Estimates for ideal, clean interfaces

We ran surrogate r²SCAN+rVV10 on the Fm-3m MgO(100)/Fm-3m CaO(100) interface and found that its ideal work of separation (W_sep) is 0.49 J/m².
We ran surrogate r²SCAN+rVV10 on the Fm-3m Pb(111)/P4_2/mnm TiO2(110) interface (remark: this method failed a lab check: work of separation) and found that its ideal work of separation (W_sep) is 0.64 J/m².
When the P-3m1 BaMg2Bi2(0001)/R-3m Bi2GeTe4(0001) interface is calculated with surrogate r²SCAN+rVV10, the ideal work of separation (W_sep) is 0.35 J/m².
When the C2/m CoGe(110)/I4/mmm Ba2ZnN2(101) interface is calculated with surrogate r²SCAN+rVV10 (remark: this method failed a lab check: work of separation), the ideal work of separation (W_sep) is 1.31 J/m².
We ran surrogate r²SCAN+rVV10 on Im-3m Mo(110) on Im-3m Ir3Ge7(110) and found that its ideal work of separation (W_sep) is 3.84 J/m².
When the Pm-3m NbIr3(110)/P31c Si3N4(10-10) interface is calculated with surrogate r²SCAN+rVV10 (remark: this method failed a lab check: work of separation), the ideal work of separation (W_sep) is 3.69 J/m².
When the P4/mmm CuAu(001)/Fd-3m MgAl2O4(100) interface is calculated with surrogate r²SCAN+rVV10 (remark: this method failed a lab check: work of separation), the ideal work of separation (W_sep) is 1.6 J/m².
We ran surrogate r²SCAN+rVV10 on the Pmn2_1 Cu2HgSiS4(010)/Fm-3m Xe(111) interface and found that its ideal work of separation (W_sep) is 0.18 J/m².